Machine-learning estimates, not calculations

| compound | symmetry | system | functional | result |
|---|---|---|---|---|
| w-AlN | - | nearest-neighbor pair of Zn replacing an Al atom and Zn on the Al site | ML-HSE06 | charge-conserving binding energy for Zn_Al(-1) + Zn_Al(0) → Zn_Al–Zn_Al(-1) 0.26 eV |
| Hf0.5Zr0.5O2 in hafnia's polar orthorhombic form, with Hf and Zr in alternate (001) planes | - | K_i defect adjacent to Co at an interstitial site | surrogate HSE06 | binding energy (positive if they attract) (Fermi level at the host's own trapped hole's level) -0.49 eV |
| wurtzite ZnO | P63mc | N substituting for O paired with substitutional C on the Zn site at nearest-neighbour distance | ML-predicted HSE06 | binding energy for all-neutral constituents 3.2 eV |
| α-BeO | - | Na_Be-Re_Be complex | ML-HSE06 | binding energy of the complex formed via Na_Be(-1) + Re_Be(+1) → Na_Be–Re_Be(0) 0.83 eV |